{"formula": "monoclinic Al₃Te₄", "sg": "C2/m, #12", "case": "(20-1) slab", "xc": "ML-r²SCAN+rVV10", "vacuum work function [eV]": 4.5}
{"formula": "a-PZrTiLaOx (P:Zr:Ti:La = 63:17:10:10)", "xc": "ML-r²SCAN+rVV10", "remark": "a learned potential made the glass", "Young's modulus of elasticity [GPa]": 63}
{"formula": "rhombohedral HgSrS₂", "sg": "R-3m, #166", "xc": "ML-r²SCAN+rVV10", "incompressibility [GPa]": 34}
{"formula": "film of MoSi₂(001) on SrCaSn(100)", "xc": "ML-r²SCAN+rVV10", "remark": "this method failed a lab check", "work of separation (WoS) [J m⁻²]": 1.3}
{"formula": "monoclinic Nb₂Ba₂O₇", "sg": "P2₁, #4", "xc": "ML-r2SCAN", "hole effective mass [mₑ]": 6}
{"formula": "orthorhombic ZnCa₂SrSe₄", "sg": "Cmcm, #63", "xc": "ML-r²SCAN+rVV10", "hole effective mass [mₑ]": 0.8}
{"formula": "monoclinic Pt₂CrMn₃O₁₆", "sg": "P2₁/m, #11", "xc": "ML-r2SCAN", "remark": "without LO-TO splitting", "highest phonon wavenumber at q = 0 (without LO–TO splitting) [cm^-1]": 918}
{"formula": "orthorhombic CdHo₄S₂", "sg": "Cmcm, #63", "xc": "ML-r2SCAN", "incompressibility [GPa]": 78}
{"formula": "bilayer MgBr2", "xc": "ML-r²SCAN+rVV10", "remark": "this method failed a lab check", "reversible work of separation per unit interface area [J m⁻²]": 0.17}
{"formula": "Cr(110) on Sb2O3(100) (valentinite structure)", "xc": "ML-r²SCAN+rVV10", "remark": "this method failed a lab check", "interfacial cleavage energy [J m⁻²]": 1.0}
{"formula": "rhombohedral AuPt₄Co₉Fe₃Sc", "sg": "R-3m, #166", "xc": "ML-r2SCAN", "E_form [eV/atom]": -0.2}
{"formula": "monoclinic BiGa₆Ca₂", "sg": "C2/m, #12", "xc": "ML-r2SCAN", "Drude plasma energy ħΩ_p [eV]": 4.7}
{"formula": "HfMoO4", "sg": "P4/mmm", "case": "(102) surface", "xc": "ML-r²SCAN+U", "surface energy σ [J m⁻²]": 1.3}
{"formula": "monoclinic Au₇Fe₂Hf", "sg": "C2/m, #12", "xc": "ML-r2SCAN", "estimated bandgap [eV]": 0.0}
{"formula": "Au3Se2Te2", "sg": "C2/m", "xc": "ML-r2SCAN", "remark": "without LO-TO splitting", "highest phonon wavenumber at q = 0 (without LO–TO splitting) [cm^-1]": 202}
{"formula": "β-Ga₂O₃/β-Al₀.₂₅In₀.₅Ga₁.₂₅O₃, (−201) orientation, at the in-plane lattice constant of β-Al₀.₇₅Ga₁.₂₅O₃", "xc": "an ML model of a dielectric-dependent hybrid with spin–orbit coupling", "remark": "this method failed a lab check", "valence band offset (β-Ga₂O₃ relative to β-Al₀.₂₅In₀.₅Ga₁.₂₅O₃) [eV]": -0.4}
{"formula": "hexagonal MoSc₆Sb₂", "sg": "P-62m, #189", "xc": "ML-r2SCAN", "electron-phonon resistivity at 300 K [uOhm cm]": 120}
{"formula": "Pm-3m TaIr3(111) on C2/c ZnSiO3(110)", "xc": "ML-r²SCAN+rVV10 with HSE06 band edges", "remark": "this method failed a lab check", "electron barrier height [eV]": 2.2}
{"formula": "monoclinic Zn₂MgS₃", "sg": "Cc, #9", "case": "(010) slab", "xc": "ML-r2SCAN", "E_vac − E_VBM [eV]": 6.5}
{"formula": "amorphous Zn64Ga27In9 oxide", "xc": "ML-r²SCAN+rVV10", "remark": "a learned potential made the glass", "Young's modulus of elasticity [GPa]": 95}
{"formula": "In0.125Al0.875N/Al0.75Ga0.25N on GaN(0001)", "xc": "ML-HSE06 with spin–orbit coupling", "remark": "this method failed a lab check", "conduction band offset (Al₀.₇₅Ga₀.₂₅N relative to In₀.₁₂₅Al₀.₈₇₅N) [eV]": 0.3}
{"formula": "BP(001)/Ta₂Ni interface", "xc": "ML-r²SCAN with HSE06 band edges", "remark": "this method failed a lab check", "electron barrier height [eV]": 1.1}
{"formula": "tetragonal AlGa₃Ag₄Y₂", "sg": "P-4m2, #115", "xc": "ML-r2SCAN", "E_form [eV/atom]": -0.4}
{"formula": "In₀.₈₇₅Ga₀.₁₂₅As₀.₃₇₅P₀.₆₂₅/In₀.₈₁₂₅Ga₀.₁₈₇₅As₀.₅P₀.₅, (001) orientation, at the in-plane lattice constant of In₀.₅₆₂₅Al₀.₄₃₇₅As", "xc": "ML-HSE06 with spin–orbit coupling", "remark": "this method failed a lab check", "valence band offset (In₀.₈₇₅Ga₀.₁₂₅As₀.₃₇₅P₀.₆₂₅ relative to In₀.₈₁₂₅Ga₀.₁₈₇₅As₀.₅P₀.₅) [eV]": 0.0}
{"formula": "Ba12Ru11O42", "sg": "C2/m", "xc": "ML-r²SCAN+U", "incompressibility [GPa]": 82}
{"formula": "monoclinic HgAg₂GeSeS₃", "sg": "Cm, #8", "xc": "ML-r2SCAN", "low-frequency dielectric constant": 15}
{"formula": "orthorhombic CaSnO₃(001)/Sr₂TiO₄(001) interface", "xc": "ML-r²SCAN+rVV10 with HSE06 band edges", "valence band offset (CaSnO₃ relative to Sr₂TiO₄) [eV]": -0.9}
{"formula": "tetragonal ordered Sr₀.₈Ca₀.₂O", "sg": "I4/m, #87", "case": "K at an interstitial site (Kᵢ), growth conditions most conducive to defect formation", "xc": "ML-r²SCAN with HSE06 band edges", "remark": "further charges may be stable", "E_form (EF at midgap) [eV]": 3.5}
{"formula": "sulvanite-type VCu₃Se₄", "case": "(100) slab, from the bulk band edges", "xc": "ML-r2SCAN", "E_vac − E_VBM [eV]": 4.4}
{"formula": "monoclinic PtBiSr₂O₆", "sg": "C2/m, #12", "xc": "ML-r2SCAN", "G [GPa]": 41}
{"formula": "Zn₀.₁₂₅Mg₀.₈₇₅S/ZnS₀.₇₅Se₀.₂₅, (001) orientation, at the in-plane lattice constant of InP", "xc": "ML-HSE06 with spin–orbit coupling", "remark": "this method failed a lab check", "valence band offset (Zn₀.₁₂₅Mg₀.₈₇₅S relative to ZnS₀.₇₅Se₀.₂₅) [eV]": -1.2}
{"formula": "monoclinic La₆Sb₃Te₅Se₂", "sg": "C2/m, #12", "xc": "ML-r²SCAN+rVV10", "E_form [eV/atom]": -1.8}